Task: estimate the ML-r²SCAN+rVV10 shifted to the HSE06 gap result for monoclinic AgSnF₇ [#14].
Answer: direct absorption coefficient at 589 nm 0.0 per μm

Q: What does ML-r²SCAN+U shifted to the HSE06 gap give for monoclinic Ta₂Ni₄Pb₆S₁₅ [#8]?
A: The direct absorption coefficient at 589 nm is 11.0 per μm.

Q: What does ML-r²SCAN+rVV10 shifted to the HSE06 gap give for orthorhombic Ba₄AsPO [#63]?
A: The direct absorption coefficient at 589 nm is 8.0 per μm.

Task: estimate the ML-r²SCAN+rVV10 shifted to the HSE06 gap result for orthorhombic Ba₂Se₅ [#19].
Answer: direct absorption coefficient at 589 nm 14.4 per μm

Task: estimate the ML-r²SCAN shifted to the HSE06 gap+SOC result for La2NpPaTe2N4 [P21/c].
Answer: direct absorption coefficient at 589 nm 15.4 per μm

Q: What does ML-r²SCAN+U shifted to the HSE06 gap give for monoclinic Ba₂NpHfO₆ [#12]?
A: The direct absorption coefficient at 589 nm is 0.0 per μm.

Task: estimate the ML-r²SCAN shifted to the HSE06 gap result for tetragonal K₄MoO₄ [#114].
Answer: direct absorption coefficient at 589 nm 0.0 per μm

Q: What does ML-r²SCAN shifted to the HSE06 gap give for AcWBO6 [P21]?
A: The direct absorption coefficient at 589 nm is 0.0 per μm.